ML-r2SCAN+U and HSE06 gives monoclinic MoCr(PO₄)₂ (P2₁/m) a static dielectric constant ε0 of 6.9.